Values estimated by a neural network for materials that may not exist (not simulated directly).

With an ML model of a learned potential, we obtain for a-Ge$_{0.56}$Mg$_{0.37}$Sc$_{0.07}$O$_{1.595}$ a specific mass of 3.53 g/cm³.
Calculations on Fm-3m Rh(110) on Fm-3m UN2(111) with ML-r2SCAN+rVV10 with HSE06 band edges (remark: this method failed a lab check) yield a Schottky barrier Φ$_{n}$ of 0.30 eV.
With ML-DFT (r2SCAN), we obtain for potassium in molybdenum at 500 K a ΔG$_{seg}$ (bulk → GB) of -2.30 eV.
With ML-r2SCAN+rVV10, we obtain for RuAl(110) on TiAl-ended Ti3AlN(001) (antiperovskite structure) (remark: this method failed a lab check) an interface separation energy of 4.02 J/m2.